Surrogate-model predictions

With ML-predicted r2SCAN+rVV10, we obtain for hexagonal tungsten diboride (101̄2) grown on fcc copper(110) a separation work of 3.34 J/m2.
With ML-predicted r2SCAN+rVV10, we obtain for hexagonal beryllium(101̄0) grown on orthorhombic Ir₂Si(100) a separation work of 5 J/m2.
Calculations on fcc aluminum(111) grown on tetragonal copper dialuminide (101) with ML-predicted r2SCAN+rVV10 yield a separation work of 2.05 J/m2.
Calculations on P213 CoSi(110) on F-43m InAs(110) with ML-predicted r2SCAN+rVV10 (remark: this method failed a lab check: work of separation) yield a separation work of 1.47 J/m2.
Calculations on Cu₃Au(111)/Al-ended 312 MAX-type titanium aluminum carbide 312 (0001) with ML-predicted r2SCAN+rVV10 (remark: this method has passed no lab check, and failed one on pairs that react) yield an ideal work of separation (W_sep) of 3.09 J/m2.
With ML-predicted r2SCAN+rVV10, we obtain for AlB2-type ytterbium disilicide (112̄0) grown on hexagonal cadmium sulfide (101̄0) (remark: this method failed a lab check: work of separation) a separation work of 1 J/m2.
With ML-predicted r2SCAN+rVV10, we obtain for C2/m NbAs2(10-1) on F-43m CdTe(110) (remark: this method failed a lab check: work of separation) a separation work of 0.47 J/m2.
Calculations on cubic YIr₂(111) grown on tetragonal HgCdTe₂(100) [zincblende (110)] with ML-predicted r2SCAN+rVV10 (remark: this method failed a lab check: work of separation) yield a separation work of 2.2 J/m2.
Calculations on Fm-3m ZrN(100) on Pnma BeAl2O4(010) with ML-predicted r2SCAN+rVV10 (remark: this method failed a lab check: work of separation) yield a separation work of 1.58 J/m2.
Calculations on hexagonal Ti₂GaC(0001) grown on orthorhombic nickel monosilicide (001) with ML-predicted r2SCAN+rVV10 yield a separation work of 4.22 J/m2.
With ML-predicted r2SCAN+rVV10, we obtain for Pm-3m BaNbO3(100) on R-3m LiRhO2(10-14) (remark: this method failed a lab check: work of separation) a separation work of 2.71 J/m2.
Calculations on cubic thallium bromide (110) grown on rhombohedral Ge₄As₂Te₇(0001) with ML-predicted r2SCAN+rVV10 yield a separation work of 0.3 J/m2.
With ML-predicted r2SCAN+rVV10, we obtain for barium(110)/scheelite-type strontium molybdate (112) (remark: this method failed a lab check: a work of adhesion's change between two substrates) an ideal work of separation (W_sep) of 0.98 J/m2.
With ML-predicted r2SCAN+rVV10, we obtain for cubic PtAl(111) grown on tetragonal Ti₄O₅(100) a separation work of 3.22 J/m2.
Calculations on D0a TaNi₃(010) grown on cubic LaNi₂(111) with ML-predicted r2SCAN+rVV10 yield a separation work of 3.89 J/m2.
With ML-predicted r2SCAN+rVV10, we obtain for C2 Ni5Ge3(100) on Fm-3m Au(110) a separation work of 2.65 J/m2.